Crystal  Symmetry  Case  Theory  Remark  Result
BaSn0.5Ge0.5O3/KTaO3 on PbHfO3(001)  -  -  an ML model of a dielectric-dependent hybrid with spin–orbit coupling  this method failed a lab check  E_c(second layer) - E_c(first layer) 1.72 eV
NdIrO3  Pnma  -  ML-r2SCAN, quasi-harmonic to first order  -  mean linear thermal expansion coefficient at room temperature from r2SCAN 6.0 ppm/°C
glassy Si₀.₆₆Ta₀.₃₄O₁.₃₅N₀.₅₅  -  -  an ML model of a learned potential  -  ρ 4.36 g cm⁻³
monoclinic K₃BS₃  No. 14  (100) surface plane, from the bulk band edges  ML-hybrid DFT (HSE06)  -  VBM depth below vacuum 4.26 eV
rhombohedral CdTh₅Se₄  No. 166  (01-12) surface plane  ML-r2SCAN+rVV10  -  specific surface energy 1.04 J m⁻²
hexagonal Ti₂LaN  No. 194  (La_Ti + Ti_La) defect complex, charge: 0  ML-DFT (r2SCAN)  -  formation energy of a pair of neighbouring anti-site defects 2.64 eV
glassy P₂O₅–B₂O₃ (76 mol% P₂O₅, 24 mol% B₂O₃)  -  -  ML-r2SCAN+rVV10  a learned potential made the glass  Young's modulus 52.1 GPa
rhombohedral RbLi₂InCl₆  No. 148  -  ML-r2SCAN+rVV10  -  effective hole mass 5.6 m0
glassy SiO₂–Al₂O₃–Li₂O (75 mol% SiO₂, 15.6 mol% Al₂O₃, 9.4 mol% Li₂O)  -  -  ML-DFT (r2SCAN)  a learned potential made the glass  static dielectric constant 5.20
monoclinic (PO₂)WOF₅  No. 8  -  ML-hybrid DFT (HSE06)  -  estimated VBM–CBM gap 5.08 eV
Cd₀.₁₈₇₅Mg₀.₈₁₂₅S–Hg₀.₀₆₂₅Zn₀.₉₃₇₅S₀.₈₁₂₅Te₀.₁₈₇₅ heterointerface, strained to GaAs (001)  -  -  ML-HSE06 with spin–orbit coupling  this method failed a lab check  E_v(first layer) - E_v(second layer) -1.46 eV
In0.25Al0.75As0.3125Sb0.6875/In0.25Al0.75As0.375Sb0.625 on InAs(110)  -  -  ML-HSE06 with spin–orbit coupling  this method failed a lab check  E_c(second layer) - E_c(first layer) -0.04 eV
Bi (0001) on spinel-structured MgGa₂O₄ (001)  -  -  ML-r2SCAN+rVV10 with HSE06 band edges  -  electron Schottky barrier 1.64 eV
SiO₂/HfO₂ (amorphous, oxide dipole layer with Al/Na = 50/50)  -  -  ML-DFT (r2SCAN)  a learned potential made the glass; this method failed a lab check; the HfO2 is largely crystalline  V_th shift -0.846 V
monolayer ZrS₂ in contact with Ag (110)  -  -  ML-r2SCAN+rVV10 with HSE06 band edges  this method failed a lab check  electron Schottky barrier 0.29 eV
amorphous N oxide  -  -  ML-r2SCAN with HSE06's shift  a learned potential made the glass; this method failed a lab check  estimated Tauc gap energy E_T 4.33 eV